# Machine-learning estimates for possibly hypothetical materials

amorphous Mo57B43
functional: ML-DFT-r2SCAN
remark: a learned potential made the glass
density: 8.49 g/cm³

a-Al₃₃Ge₂₆P₄₁ (at.%)
functional: ML-r2SCAN+rVV10
remark: a learned potential made the glass
density: 3.80 g/cm³

a-(La₂O₃)₀.₈₁₈(MgO)₀.₁₈₂
functional: ML-r2SCAN+rVV10
remark: a learned potential made the glass
density: 6.04 g/cm³

a-(PbO)₀.₆₉₃(P₂O₅)₀.₁₆₃(Al₂O₃)₀.₁₄₄
functional: ML-r2SCAN+rVV10
remark: a learned potential made the glass
density: 6.20 g/cm³

amorphous Sc48Mg37Fe15 oxide
functional: ML-r2SCAN+rVV10
remark: a learned potential made the glass
density: 3.75 g/cm³

a-Ag₂₅Si₃₇Sb₁₀Te₂₈ (at.%)
functional: ML-r2SCAN+rVV10
remark: a learned potential made the glass
density: 5.72 g/cm³

a-As₂₀Te₇Se₇₃ (at.%)
functional: ML-r2SCAN+rVV10
remark: a learned potential made the glass
density: 4.44 g/cm³

amorphous Ta82Bi18 oxide
functional: ML-r2SCAN+rVV10
remark: a learned potential made the glass
density: 7.84 g/cm³

Ba₃₇W₃₃Ni₃₀ amorphous alloy (at.%)
functional: ML-DFT-r2SCAN
remark: a learned potential made the glass
density: 7.60 g/cm³

a-Zr₁₉Co₁₇Si₆₄ (at.%)
functional: ML-DFT-r2SCAN
remark: a learned potential made the glass
density: 5.28 g/cm³

amorphous Ga77Sb23 oxide
functional: ML-r2SCAN+rVV10
remark: a learned potential made the glass
density: 5.54 g/cm³

a-(Ga₂O₃)₀.₄₇₁(GeO₂)₀.₃₅₃(WO₃)₀.₁₇₆
functional: ML-r2SCAN+rVV10
remark: a learned potential made the glass
density: 5.05 g/cm³

a-Ta₃₄W₂₁B₄₅ (at.%)
functional: ML-DFT-r2SCAN
remark: a learned potential made the glass
density: 14.24 g/cm³

a-Fe₄₉Co₁₁B₁₈P₂₂ (at.%)
functional: ML-DFT-r2SCAN
remark: a learned potential made the glass
density: 6.70 g/cm³

a-(SiO₂)₀.₄₆₈(TiO₂)₀.₃₆₃(Al₂O₃)₀.₁₇
functional: ML-r2SCAN+rVV10
remark: a learned potential made the glass
density: 2.87 g/cm³

a-Hf₀.₈₈La₀.₁₂O₁.₄₄N₀.₃₄
functional: ML-r2SCAN+rVV10
remark: a learned potential made the glass
density: 9.25 g/cm³

a-(TiO₂)₀.₉₀₇(P₂O₅)₀.₀₇₇(Al₂O₃)₀.₀₁₆
functional: ML-r2SCAN+rVV10
remark: a learned potential made the glass
density: 3.60 g/cm³

a-Y₂O₃–La₂O₃–Al₂O₃ (92 mol% Y₂O₃, 5 mol% La₂O₃, 3 mol% Al₂O₃)
functional: ML-r2SCAN+rVV10
remark: a learned potential made the glass
density: 5.11 g/cm³

amorphous Hf53Zr29Ta18 oxide
functional: ML-r2SCAN+rVV10
remark: a learned potential made the glass
density: 8.11 g/cm³

a-(HfO₂)₀.₄₆₇(SrO)₀.₃₇(Al₂O₃)₀.₀₈₇(BaO)₀.₀₇₆
functional: ML-r2SCAN+rVV10
remark: a learned potential made the glass
density: 6.36 g/cm³

Fe₇₁B₁₄P₁₅ amorphous alloy (at.%)
functional: ML-DFT-r2SCAN
remark: a learned potential made the glass
density: 6.99 g/cm³

Mg₉₃Nb₃P₄ amorphous alloy (at.%)
functional: ML-DFT-r2SCAN
remark: a learned potential made the glass
density: 2.28 g/cm³

a-B₀.₆Si₀.₄O₁.₅₈N₀.₀₈
functional: ML-r2SCAN+rVV10
remark: a learned potential made the glass
density: 2.05 g/cm³

amorphous Sb17Si8Ge6Se69
functional: ML-r2SCAN+rVV10
remark: a learned potential made the glass
density: 4.43 g/cm³

a-(GeO₂)₀.₈₃(Bi₂O₃)₀.₁₇
functional: ML-r2SCAN+rVV10
remark: a learned potential made the glass
density: 5.45 g/cm³

amorphous La67Ni33 oxide
functional: ML-r2SCAN+rVV10
remark: a learned potential made the glass
density: 6.19 g/cm³

a-In₅Ge₃₆Te₈S₅₁ (at.%)
functional: ML-r2SCAN+rVV10
remark: a learned potential made the glass
density: 3.70 g/cm³

amorphous Si45Ti32Ta16Ca7 oxide
functional: ML-r2SCAN+rVV10
remark: a learned potential made the glass
density: 3.69 g/cm³

a-Ga₂O₃–In₂O₃ (55 mol% Ga₂O₃, 45 mol% In₂O₃)
functional: ML-r2SCAN+rVV10
remark: a learned potential made the glass
density: 6.05 g/cm³

a-(HfO₂)₀.₇₀₁(Ta₂O₅)₀.₂₂₇(Al₂O₃)₀.₀₇₁
functional: ML-r2SCAN+rVV10
remark: a learned potential made the glass
density: 8.35 g/cm³

a-Ta₀.₆₇Hf₀.₂₅B₀.₀₈O₁.₀₈N₀.₈₁
functional: ML-r2SCAN+rVV10
remark: a learned potential made the glass
density: 8.88 g/cm³

a-(Al₂O₃)₀.₃₀₁(SnO₂)₀.₆₀₁(In₂O₃)₀.₀₉₈
functional: ML-r2SCAN+rVV10
remark: a learned potential made the glass
density: 5.45 g/cm³